These calculated values have been blurred a little, so none is exact.

Using approximate DFT (r2SCAN), we find that the relative energy of the most stable configuration found at 3.64 Å separation (q = +3, closest pair set to zero) for the V_O–Al_Mg complex in magnesia (MgO) (Fm-3m) is about -0.4 eV.
The entry for the N_O–Ca_Al complex in corundum (aluminium oxide) records the approximate DFT (r2SCAN) relative energy of the most stable configuration found at 3.22 Å separation (q = -2, closest pair set to zero) as about -0.8 eV.
For the relative energy of the most stable configuration found at 3.73 Å separation (q = +3, closest pair set to zero) of the V_O–F_O complex in anatase titania (I41/amd), approximate DFT (r2SCAN) yields -0.2 eV.
Density functional theory with approximate DFT (r2SCAN) puts the relative energy of the most stable configuration found at 3.15 Å separation (q = +1, closest pair set to zero) for vanadium substituting for Si neighboring antisite Si on the C sublattice in 4H-silicon carbide at about 0.83 eV.
If you need the relative energy of the most stable configuration found at 4.56 Å separation (q = +3, closest pair set to zero) for the Si_Zn–Al_Zn complex in zincite (zinc(II) oxide), approximate DFT (r2SCAN) gives about -0.2 eV.
For the Zn_Si–As_Si complex in diamond cubic silicon, we find the approximate DFT (r2SCAN) relative energy of the most stable configuration found at 5.45 Å separation (q = -1, closest pair set to zero) to be 0.71 eV.
